Estimated by a model fitted to DFT

P21/c MoO2(10-1) on Pnma PtGe(001) by ML-predicted r2SCAN+rVV10 → interfacial work of separation 0.96 J/m²
Ag2ZnSnS4 (001) [I-42m] covered by InTe (100) [Fm-3m] by ML-predicted r2SCAN+rVV10 (remark: this method failed a lab check: work of separation) → interfacial work of separation 0.56 J/m²
P6/mmm LaGa2(10-11) on Pnma GaO2H(100) by ML-predicted r2SCAN+rVV10 (remark: this method failed a lab check: work of separation) → interfacial work of separation 0.8 J/m²
W2C (010) [Pbcn] covered by Sn (100) [I4_1/amd] by ML-predicted r2SCAN+rVV10 → interfacial work of separation 2.83 J/m²
Si (111) [Fd-3m] covered by ZnS (0001)A [P6_3mc] [4H polytype] by ML-predicted r2SCAN+rVV10 → interfacial work of separation 1.62 J/m²
SrNb4O6 (001) [P4/mmm] covered by Ni3P (110) [I-4] by ML-predicted r2SCAN+rVV10 → interfacial work of separation 1.5 J/m²
Ta2O5 (100) [C2/c] covered by Ti2N (110) [P4_2/mnm] by ML-predicted r2SCAN+rVV10 (remark: this method failed a lab check: work of separation) → interfacial work of separation 2.86 J/m²
CdTe (110) [F-43m] covered by Mo (110) [Im-3m] by ML-predicted r2SCAN+rVV10 (remark: this method failed a lab check: work of separation) → interfacial work of separation 1.82 J/m²